# Values estimated by a neural network for real and hypothetical materials (not simulated directly)

1. Mg<sub>7</sub>CaO<sub>8</sub> in No. 156: ML-r2SCAN (remark: without LO-TO splitting) ω<sub>max</sub>(Γ) 642 cm-1
2. SrCoTiO4 in P4/nmm, (210) surface: ML-r2SCAN+rVV10 specific surface energy 1.26 J/m^2
3. F-43m InSb(110) on top of P-43m Pb<sub>3</sub>VSe<sub>4</sub>(110): ML-r2SCAN+rVV10 with HSE06 band edges valence band offset (InSb relative to Pb<sub>3</sub>VSe<sub>4</sub>) 0.41 eV
4. iridium containing dissolved thallium at 800 kelvin: ML-r2SCAN Gibbs free energy of grain boundary segregation -1.11 eV
5. Tb<sub>3</sub>B<sub>2</sub> in No. 127: ML-PBEsol (remark: 4f levels left out) predicted band gap 0.00 eV
6. Sr2ZnPd3Sb4 in P-4m2: ML-HSE06 predicted band gap 0.00 eV
7. amorphous Si33La32Mg27Ti8 oxide: an ML model of a learned potential mass per unit volume 4.20 g/cm³
8. MoGaSb in P3212, (11-21) surface: ML-r2SCAN WF 4.42 eV
9. SiO<sub>2</sub> with a Sr<sub>3</sub>Ni overlayer: ML-r2SCAN (remark: a learned potential made the glass; this method failed a lab check) WF_eff 2.85 eV
10. 2L-LuAgP<sub>2</sub>Se<sub>6</sub>: ML-r2SCAN+rVV10 (remark: this method failed a lab check) ideal work of separation 0.256 J/m^2
11. V<sub>2</sub>NbRbO<sub>8</sub> in No. 62: ML-r2SCAN predicted band gap 3.02 eV
12. Cu2CdPbTeSe3 in Cm, neutral Te vacancy, Te-rich: ML-r2SCAN E<sub>form</sub> 1.48 eV